Estimates for ideal, clean interfaces

With estimated r²SCAN+rVV10, we obtain for a film of Pm-3n V3Sb(111) on C2 Ni5Ge3(100) a W_sep of 4.33 J/m2.
Calculations on a film of Fd-3m zinc thioaluminate (110) on Pm-3m barium zirconate (110) with estimated r²SCAN+rVV10 yield a W_sep of 1.34 J/m2.
With estimated r²SCAN+rVV10, we obtain for a film of I4/mcm Ta5Ge3(101) on Imma BaAg2(011) a W_sep of 1.78 J/m2.
With estimated r²SCAN+rVV10, we obtain for a film of P63/mmc carbon(0001) on P-3m1 tantalum hemicarbide (10-10) a W_sep of 1.77 J/m2.